Formula	Symmetry	System	Theory	Remark	Result
Fe$_{3}$Be$_{30}$N$_{6}$O$_{26}$	C2	-	an ML model of an optimally tuned hybrid with spin-orbit coupling	-	predicted electronic band gap 3.51 eV
Ba$_{0.8}$La$_{0.2}$O$_{1.1}$ on a 4H-SiC substrate	-	-	ML-r2SCAN with hybrid band edges	a learned potential made the glass; this method failed a lab check	CBO (Ba$_{0.8}$La$_{0.2}$O$_{1.1}$ relative to 4H-SiC) -0.49 eV
AlHCl$_{2}$	Cc	at 300 K	ML-r2SCAN+rVV10	-	isotopically pure κ$_{ph}$ 5.5 W/m·K
strontium titanate/BaTi$_{0.75}$Sn$_{0.25}$O$_{3}$ heterojunction on LaScO$_{3}$(001)	-	-	an ML model of a dielectric-dependent hybrid with spin–orbit coupling	this method failed a lab check	hole barrier from SrTiO$_{3}$ into BaSn$_{0.25}$Ti$_{0.75}$O$_{3}$ 0.36 eV